A fitted model's guesses for possibly hypothetical materials (not first-principles results)

We ran ML-r²SCAN with HSE06 band edges on an oxygen-site vacancy (V_O) in Bi1 Nb7 O19 [P-6c2] (optimal growth conditions for forming the defect) (remark: further charges may be stable) and found that its energy of defect formation with the Fermi level at the gap centre is -0.54 eV. When amorphous Ca0.6Si0.4O1.2N0.13 on GaN is calculated with ML-r²SCAN with hybrid band edges (remark: a learned potential made the glass; this method failed a lab check), the electron barrier height is 2.22 eV. We ran ML-r2SCAN on La3AgGeS7 [P63] and found that its static ε_r is 15.8. We ran ML-HSE06 on a magnesium atom occupying a lanthanum lattice site (Mg_La) in Ruddlesden–Popper BaLa2In2O7 (remark: further charges may be stable) and found that its (0/−) level relative to the valence band maximum is 0.40 eV. When Ge3 In1 N5 [P4_3] is calculated with ML-r2SCAN, the electronic contribution to the dielectric constant is 5.40. We ran ML-HSE06 on C on As's site in Ga4As3P [P-43m] (remark: further charges may be stable) and found that its (0/−) level relative to the valence band maximum is 0.04 eV. When Ge6 S18 Zn1 [P6_3/m] is calculated with ML-r²SCAN+rVV10, the hole effective mass m_h* is 2.56 mₑ. When a neutral arsenic-site vacancy (V_As) in As1 Au1 La2 [Cmcm] (under arsenic-rich conditions) is calculated with ML-r²SCAN+rVV10, the formation enthalpy is 3.90 eV. We ran ML-r2SCAN on Ni4 Pt3 [R3] and found that its shear elastic modulus is 84 GPa. When the interface of InGaP (In fraction 0.1875) with In0.75Ga0.25As0.625P0.375 on a (001) InP substrate is calculated with ML-HSE06 + SOC (remark: this method failed a lab check), the barrier height for electrons going from In0.1875Ga0.8125P to In0.75Ga0.25As0.625P0.375 is -0.42 eV. When Fe9 Sc2 Zr1 [R-3m] is calculated with ML-PBEsol, the ρ(300 K) is 32.1 uOhm cm. When the (01-12) surface of ScNi2In2 [P-3m1] is calculated with ML-r²SCAN+rVV10, the work function Φ is 4.19 eV. We ran ML-r²SCAN with HSE06's shift on amorphous In47W27Zn17Ge9 oxide (remark: a learned potential made the glass; this method failed a lab check) and found that its estimated optical band gap (Tauc) is 3.66 eV. When amorphous Sb69Sr21Ta10 oxide is calculated with ML-r2SCAN (remark: a learned potential made the glass), the estimated E_gap (incl. tail states) is 2.87 eV. When a (100)-oriented surface of Mn1 N2 O6 [Pa-3] is calculated with ML-r2SCAN, the surface formation energy is 0.24 J/m2. We ran ML-r2SCAN on a Hf3Ge2 contact to GaN(10-10) and found that its areal energy density of the interface is 0.41 J/m2.